Predictions of a model fitted to DFT for real and hypothetical materials:

ML-r2SCAN+D3 gives amorphous As–Te (26 at.% As and 74 at.% Te) (remark: a learned potential made the glass) an estimated gap without tail states of 0.9 eV.

ML-r2SCAN meta-GGA predicts that La3C2Sb [P6_3/mmc, No. 194] has a shear modulus of 28 GPa.

ML-r2SCAN meta-GGA gives the (021) surface of Rh2Sn2W [Cmcm] a surface energy of 1.3 J/m².

ML-r2SCAN+rVV10 predicts that SbF4 [P2_1/c, No. 14] has a hole mass of 4 m_e.

an ML model of a learned potential gives amorphous Ga17Ge7Se61Si15 a density of 3.9 g/cm³.

ML-HSE06 hybrid DFT predicts that LiSc3I8 [R-3m, No. 166] has an estimated band gap of 0.0 eV.

ML-r2SCAN+rVV10 gives Al3Sc(111) on LaGaO3(100) (orthorhombic perovskite structure) (remark: this method failed a lab check) a work of separation of 1.7 J/m².

ML-HSE06 on a learned potential's paths gives Ho diffusing interstitially in Ho3ScO6 [R-3, No. 148] (ion charge: 2, path: the easiest) a migration barrier of 1.5 eV.